ML estimates for real and hypothetical materials

Crystal & Functional & Remark & Band offset VBM(first layer) − VBM(second layer) [eV] \\
\hline
β-AlIn$_{0.5}$Ga$_{0.5}$O$_3$/β-(In$_{0.125}$Ga$_{0.875}$)$_2$O$_3$ heterojunction, coherently strained to (−201)-oriented β-Al$_{0.75}$Ga$_{1.25}$O$_3$ & an ML model of a dielectric-dependent hybrid with spin–orbit coupling & this method failed a lab check & 0.10 \\
CaHf$_{0.75}$Sn$_{0.25}$O$_3$/PbSn$_{0.5}$Ti$_{0.5}$O$_3$ heterojunction, coherently strained to (001)-oriented SrSnO$_3$ & an ML model of a dielectric-dependent hybrid with spin–orbit coupling & this method failed a lab check & -1.31 \\
SrZr$_{0.5}$Sn$_{0.5}$O$_3$/K$_{0.5}$Ag$_{0.5}$TaO$_3$ heterojunction, coherently strained to (001)-oriented KSbO$_3$ & an ML model of a dielectric-dependent hybrid with spin–orbit coupling & this method failed a lab check & -0.77 \\
β-(Al$_{0.375}$Ga$_{0.625}$)$_2$O$_3$/β-AlGaO$_3$ heterojunction, coherently strained to (001)-oriented β-Al$_{1.25}$In$_{0.25}$Ga$_{0.5}$O$_3$ & an ML model of a dielectric-dependent hybrid with spin–orbit coupling & this method failed a lab check & 0.06 \\
β-AlIn0.5Ga0.5O3/β-Al1.5In0.5O3 on β-In0.5Ga1.5O3(001) & an ML model of a dielectric-dependent hybrid with spin–orbit coupling & this method failed a lab check & 0.24 \\
SrHf$_{0.25}$Ge$_{0.75}$O$_3$/Sr$_{0.5}$Pb$_{0.5}$TiO$_3$ heterojunction, coherently strained to (001)-oriented SrHf$_{0.25}$Ge$_{0.75}$O$_3$ & an ML model of a dielectric-dependent hybrid with spin–orbit coupling & this method failed a lab check & -1.19 \\
β-Al$_{1.25}$In$_{0.25}$Ga$_{0.5}$O$_3$/β-Al$_{0.5}$In$_{0.25}$Ga$_{1.25}$O$_3$ heterojunction, coherently strained to (001)-oriented β-Al$_{0.25}$In$_{0.25}$Ga$_{1.5}$O$_3$ & an ML model of a dielectric-dependent hybrid with spin–orbit coupling & this method failed a lab check & -0.27 \\
KTaO3/AgSbO3 on GdScO3(001) & an ML model of a dielectric-dependent hybrid with spin–orbit coupling & this method failed a lab check & -0.80 \\
β-AlIn$_{0.5}$Ga$_{0.5}$O$_3$/β-AlGaO$_3$ heterojunction, coherently strained to (010)-oriented β-Al$_{0.5}$Ga$_{1.5}$O$_3$ & an ML model of a dielectric-dependent hybrid with spin–orbit coupling & this method failed a lab check & 0.00 \\
sodium tantalate/strontium hafnate heterojunction, coherently strained to (001)-oriented K$_{0.5}$Ag$_{0.5}$Ta$_{0.5}$Nb$_{0.5}$O$_3$ & an ML model of a dielectric-dependent hybrid with spin–orbit coupling & this method failed a lab check & 0.25 \\
β-(Al$_{0.625}$Ga$_{0.375}$)$_2$O$_3$/β-(Al$_{0.25}$Ga$_{0.75}$)$_2$O$_3$ heterojunction, coherently strained to (−201)-oriented β-Al$_{0.5}$In$_{0.25}$Ga$_{1.25}$O$_3$ & an ML model of a dielectric-dependent hybrid with spin–orbit coupling & this method failed a lab check & -0.25 \\
Sr$_{0.5}$Pb$_{0.5}$Zr$_{0.75}$Sn$_{0.25}$O$_3$/Ba$_{0.5}$Ca$_{0.5}$Sn$_{0.25}$Ge$_{0.75}$O$_3$ heterojunction, coherently strained to (001)-oriented SrTiO$_3$ & an ML model of a dielectric-dependent hybrid with spin–orbit coupling & this method failed a lab check & 1.22 \\
β-(Al$_{0.625}$Ga$_{0.375}$)$_2$O$_3$/β-Al$_{0.75}$In$_{0.5}$Ga$_{0.75}$O$_3$ heterojunction, coherently strained to (−201)-oriented β-Al$_{0.75}$Ga$_{1.25}$O$_3$ & an ML model of a dielectric-dependent hybrid with spin–orbit coupling & this method failed a lab check & -0.66 \\
SrHf$_{0.25}$Ge$_{0.75}$O$_3$/potassium metaantimonate heterojunction, coherently strained to (001)-oriented SrHf$_{0.25}$Ge$_{0.75}$O$_3$ & an ML model of a dielectric-dependent hybrid with spin–orbit coupling & this method failed a lab check & 0.46 \\
β-(Al$_{0.375}$Ga$_{0.625}$)$_2$O$_3$/β-Al$_{0.5}$In$_{0.5}$GaO$_3$ heterojunction, coherently strained to (−201)-oriented β-Ga$_2$O$_3$ & an ML model of a dielectric-dependent hybrid with spin–orbit coupling & this method failed a lab check & -0.51 \\
β-In0.5Ga1.5O3/β-Al1.5In0.25Ga0.25O3 on β-Ga2O3(−201) & an ML model of a dielectric-dependent hybrid with spin–orbit coupling & this method failed a lab check & 0.54 \\
La$_{0.5}$Bi$_{0.5}$Al$_{0.75}$Sc$_{0.25}$O$_3$/SrHf$_{0.25}$Sn$_{0.75}$O$_3$ heterojunction, coherently strained to (001)-oriented NdGaO$_3$ & an ML model of a dielectric-dependent hybrid with spin–orbit coupling & this method failed a lab check & 1.02 \\
β-Al$_{0.75}$In$_{0.25}$GaO$_3$/β-(Al$_{0.375}$Ga$_{0.625}$)$_2$O$_3$ heterojunction, coherently strained to (001)-oriented β-Al$_{0.75}$Ga$_{1.25}$O$_3$ & an ML model of a dielectric-dependent hybrid with spin–orbit coupling & this method failed a lab check & 0.07 \\
BaHf$_{0.25}$Sn$_{0.75}$O$_3$/barium zirconate heterojunction, coherently strained to (001)-oriented PbZrO$_3$ & an ML model of a dielectric-dependent hybrid with spin–orbit coupling & this method failed a lab check & -0.12 \\
Sr$_{0.5}$Pb$_{0.5}$Zr$_{0.75}$Ti$_{0.25}$O$_3$/lead titanate heterojunction, coherently strained to (001)-oriented BaGeO$_3$ & an ML model of a dielectric-dependent hybrid with spin–orbit coupling & this method failed a lab check & -0.09 \\
KTa0.5Nb0.5O3/Sr0.5Ca0.5Sn0.25Ti0.75O3 on KNbO3(001) & an ML model of a dielectric-dependent hybrid with spin–orbit coupling & this method failed a lab check & 0.03 \\
BaSn0.5Ti0.5O3/KTa0.5Nb0.5O3 on SrHfO3(001) & an ML model of a dielectric-dependent hybrid with spin–orbit coupling & this method failed a lab check & -0.28 \\
β-AlGaO$_3$/β-(In$_{0.125}$Ga$_{0.875}$)$_2$O$_3$ heterojunction, coherently strained to (010)-oriented β-Al$_{0.5}$Ga$_{1.5}$O$_3$ & an ML model of a dielectric-dependent hybrid with spin–orbit coupling & this method failed a lab check & 0.00 \\
strontium hafnate/Ca$_{0.5}$Pb$_{0.5}$SnO$_3$ heterojunction, coherently strained to (001)-oriented SrTiO$_3$ & an ML model of a dielectric-dependent hybrid with spin–orbit coupling & this method failed a lab check & -1.23 \\